Estimates for ideal, clean interfaces

Task: estimate the ML-r2SCAN+rVV10 result for hexagonal Ru$_2$B$_3$ (10-10) with an orthorhombic Ag$_3$Sn (001) overlayer.
Answer: work of separation 2.5 J m⁻²

Q: What does ML-r2SCAN+rVV10 give for cubic CdS (110) with a cubic CsPbF$_3$ (110) overlayer?
A: The work of separation is 0.48 J m⁻².

Q: What does ML-r2SCAN+rVV10 give for L-Mg$_2$NF (001) with a B1 TbTe (100) overlayer (remark: this method failed a lab check: work of separation)?
A: The work of separation is 0.91 J m⁻².

Task: estimate the ML-r2SCAN+rVV10 result for tetragonal CuInSe$_2$ (101) with a tetragonal Cu$_2$ZnGeSe$_4$ (101) overlayer.
Answer: work of separation 1.38 J m⁻²

Task: estimate the ML-r2SCAN+rVV10 result for cubic TbHg (110) with an orthorhombic Pd$_2$B (101) overlayer.
Answer: work of separation 2.95 J m⁻²

Q: What does ML-r2SCAN+rVV10 give for tetragonal CdZnTe$_2$ (100) [zincblende (110)] with a cubic KBr (110) overlayer?
A: The work of separation is 0.49 J m⁻².

Q: What does ML-r2SCAN+rVV10 give for hexagonal AlN (0001)A with a FeB-type TiB (001) overlayer (remark: this method failed a lab check: work of separation)?
A: The work of separation is 3.32 J m⁻².

Q: What does ML-r2SCAN+rVV10 give for M-GdNbO$_4$ (110) with a CsCl-type ErMg (100) overlayer (remark: this method failed a lab check: work of separation)?
A: The work of separation is 1.97 J m⁻².

Q: What does ML-r2SCAN+rVV10 give for tetragonal FePt (100) with an orthorhombic Cu$_2$SnTe$_3$ (010) overlayer?
A: The work of separation is 2.17 J m⁻².

Task: estimate the ML-r2SCAN+rVV10 result for face-centered cubic Th (100) with an orthorhombic ZrSi (010) overlayer.
Answer: work of separation 2.44 J m⁻²

Task: estimate the ML-r2SCAN+rVV10 result for hexagonal Cd (0001) with an orthorhombic Ir$_3$Si$_4$ (100) overlayer.
Answer: work of separation 1.77 J m⁻²

Task: estimate the ML-r2SCAN+rVV10 result for FeSi-type PdGa (100) with a monoclinic Cu$_6$Sn$_5$ (100) overlayer.
Answer: work of separation 1.91 J m⁻²

Task: estimate the ML-r2SCAN+rVV10 result for Pb(111) on N-ended Ta2N(−12−11) (ε-Fe2N structure) (remark: this method has passed no lab check, and failed one on pairs that react).
Answer: work of separation 1.53 J m⁻²

Task: estimate the ML-r2SCAN+rVV10 result for tetragonal Ag$_2$BaGeS$_4$ (110) with a monoclinic Te$_2$O$_5$ (100) overlayer.
Answer: work of separation 0.99 J m⁻²

Task: estimate the ML-r2SCAN+rVV10 result for orthorhombic Pd$_3$S (001) with a body-centered cubic W (110) overlayer.
Answer: work of separation 3.57 J m⁻²

Q: What does ML-r2SCAN+rVV10 give for tetragonal Pt$_3$Ge (211) with an orthorhombic NiSi (001) overlayer?
A: The work of separation is 3.7 J m⁻².